None of the values below was calculated or measured; each is a machine-learned estimate of what the named method would yield. Some random noise has been added.

According to estimated r2SCAN+rVV10, the relaxed work of separation (impurity left on the energetically preferred surface) for the Ir(001)/zircon-type YVO4(100) junction incorporating Cl at a dose of 1.3e15 cm^-2 (remark: this method failed a lab check: a work of adhesion's change between two substrates) equals about 0.5 J/m².
The estimated r2SCAN result for the relaxed separation energy per unit area of an overlayer of Rh(111) on Li2CO3(001) (zabuyelite structure) with 6.1e14 H atoms per square centimetre at the buried interface (remark: not checked against measurements) is about 0.0 J/m².
Based on estimated r2SCAN+rVV10, the relaxed work of separation (impurity left on the energetically preferred surface) for the interface between Ni(001) and N-ended ε-TaN-type TaN(11-21) containing a sheet density of 6.7e14 N atoms per cm² (remark: this method has passed no lab check, and failed one on pairs that react) is estimated at about 1.58 J/m2.
Result for Bi(0001) bonded to W-ended WC(0001) (tungsten carbide structure) with 6.8e14 atoms/cm² of Cl in between (remark: this method has passed no lab check, and failed one on pairs that react), estimated r2SCAN+rVV10 level, work of separation (relaxed separated slabs minus the joined interface, per unit area, with the impurity on its preferred side): 0.49 J/m².
Q: What is the estimated r2SCAN+rVV10 work of adhesion (energy per area to part the interface into relaxed surfaces, leaving the impurity where the energy is lower) for TiN(001) on fluorite-type ThO2(110) with 4.5e14 atoms/cm² of B where the two meet (remark: this method failed a lab check: a work of adhesion's change between two substrates)? A: 1.01 J/m2.
This section concerns Au(111)/Mo-ended MoB2(0001) (rhombohedral MoB2 structure) with F at 3.6 atoms per nm² between film and substrate (remark: this method has passed no lab check, and failed one on pairs that react), whose impurity-modified work of separation in estimated r2SCAN+rVV10 is 2.4 J/m2.
This section concerns a film of Ag(001) on tetragonal zirconia-type ZrO2(001) with 7.7 atoms/nm² of F at the interface (remark: this method failed a lab check: a work of adhesion's change between two substrates), whose work of separation (relaxed, with the impurity staying on whichever surface gives the lower energy) in estimated r2SCAN+rVV10 is 1.34 J/m2.
Modelling Y2O3(110) (bixbyite structure) covered first with 7.6 atoms of H per square nanometre and then with Ga(010) (remark: this method failed a lab check: a work of adhesion's change between two substrates) with estimated r2SCAN+rVV10, one finds that the interfacial work of separation is 1.0 J/m2.
When a layer of Mo(110) on a substrate of anti-anatase-type Mo2N(001) with H at 0.81 monolayer coverage sandwiched between them (remark: this method has passed no lab check, and failed one on pairs that react) is treated with estimated r2SCAN+rVV10, the relaxed work of separation (cost per unit area of detaching the film, with the impurity on the more favourable face) is 2.61 J/m2.
Property: relaxed separation work; system: PbWO4(101) (scheelite structure) coated with Cr(110), with 3.7e14 Al atoms per square centimetre at the boundary (remark: this method failed a lab check: a work of adhesion's change between two substrates); estimated r2SCAN+rVV10 value: 1.7 J/m².
Estimated r2SCAN puts the relaxed interfacial work of separation for the interface between Au(001) and NaCl(110) (rock salt structure) containing 9.9 Cl atoms per square nanometre (remark: not checked against measurements) at 0.0 J/m².
According to estimated r2SCAN, the relaxed separation energy per unit area for the K(110)/C-ended ζ-Fe2N-type W2C(110) interface after the addition of H impurities at 1.4e15 cm⁻² (remark: not checked against measurements) equals 1.4 J/m².
